{"compound": "PtSi/diamond (110) Schottky junction", "method": "ML-r2SCAN with HSE06 band edges", "remark": "this method failed a lab check", "n-type Schottky barrier height [eV]": 4.4}
{"compound": "Y2C on Si(111), with segregated Se", "method": "ML-r2SCAN with HSE06 band edges", "remark": "this method failed a lab check", "n-type Schottky barrier height [eV]": 0.4}
{"compound": "LaPb3 on Si(110), with segregated P", "method": "ML-r2SCAN with HSE06 band edges", "remark": "this method failed a lab check", "n-type Schottky barrier height [eV]": 0.5}
{"compound": "RhSn2/4H-SiC (0001) Schottky junction", "method": "ML-r2SCAN with HSE06 band edges", "remark": "this method failed a lab check", "n-type Schottky barrier height [eV]": 1.5}
{"compound": "Zr/O-terminated diamond (111) Schottky junction", "method": "ML-r2SCAN with HSE06 band edges", "remark": "this method failed a lab check", "n-type Schottky barrier height [eV]": 3.9}
{"compound": "CrP2 on GaN(10-10)", "method": "ML-r2SCAN with HSE06 band edges", "remark": "this method failed a lab check", "n-type Schottky barrier height [eV]": 0.8}
{"compound": "TiSe/SiGe (110) Schottky junction", "method": "ML-r2SCAN with HSE06 band edges", "remark": "this method failed a lab check", "n-type Schottky barrier height [eV]": 0.7}
{"compound": "LaPt2/AlGaN2 (0001) Schottky junction", "method": "ML-r2SCAN with HSE06 band edges", "remark": "this method failed a lab check", "n-type Schottky barrier height [eV]": 1.6}
{"compound": "TiCu2Al/CdTe (001) Schottky junction", "method": "ML-r2SCAN with HSE06 band edges", "remark": "this method failed a lab check", "n-type Schottky barrier height [eV]": 0.3}
{"compound": "RhSi on N-terminated diamond(001)", "method": "ML-r2SCAN with HSE06 band edges", "remark": "this method failed a lab check", "n-type Schottky barrier height [eV]": 3.2}
{"compound": "Ta2B/ZnS (001) Schottky junction", "method": "ML-r2SCAN with HSE06 band edges", "remark": "this method failed a lab check", "n-type Schottky barrier height [eV]": 1.1}
{"compound": "AgZn on Si(110)", "method": "ML-r2SCAN with HSE06 band edges", "remark": "this method failed a lab check", "n-type Schottky barrier height [eV]": 0.7}